1. ZnRh2Pt (I-4m2): ML-r²SCAN bare plasma frequency ωpl 3.7 eV
2. HfRh6Pt5 (Cmmm): ML-r²SCAN bare plasma frequency ωpl 4.9 eV
3. PtAlSi (Cmce): ML-r²SCAN bare plasma frequency ωpl 5.2 eV
4. Nb4Pt (C2/m): ML-r²SCAN bare plasma frequency ωpl 4.7 eV